Estimates, from a fitted model

Columns: ML-estimated coefficient of thermal conductivity [W/(m K)]; ML-estimated bulk modulus [gigapascals]
HfNiPd = 15.3 166
InZnVO5 = 3.29 112
Cd2.94Cu0.06SiO5 = 4.22 131
NaAlGe2O6 = 5.4 115
ScSbCo (space group F-43m, no. 216) = 8.1 109
PrHS2O8 = 1.97 61
Ag8GeO6 = 0.96 83
ScTl9Te6 = 0.409 27.0
NiNbGe = 10.5 185
Mo2LaKO8 = 2.63 65
Cd2Ge (space group Fm-3m, no. 225) = 17.6 59
Ba2H2Mn3O16P4 = 1.73 64
Nd7GdN1.2S10.8 = 1.13 80
Sn3Na2As3 = 2.87 36.7
BeBF5 (space group P4/n, no. 85) = 4.07 12.9
ErSi7Ag3 = 14.0 101
Cd3AsBr3 = 0.85 27.6
In3Ti9K9SbN9 = 2.98 66
GaCa3Sb3 = 1.48 41.3
EuCoF5 = 2.37 65
Mg2Si0.55Ge0.45 = 4.07 54
CoGe2H4ClO10 = 1.75 43.0
AgRbSe = 0.88 28.1
Mg2Sn0.7Si0.3 = 3.88 45.6
Mg9AlSb6P = 1.59 43.5
La6Mg2Zn8Te10Se9 = 0.79 47.9
Ag2FeMoBO7 = 1.35 86
LaSr4B3O10 = 1.48 86
YHO2 = 4.89 103
Ca2.88Fe0.09Mn0.03Al2Si3I0.96O11.04 = 3.27 111
Cu3NbS3.85Se0.15 = 3.62 43.4
Cd0.66Mn0.34Te = 1.58 37.4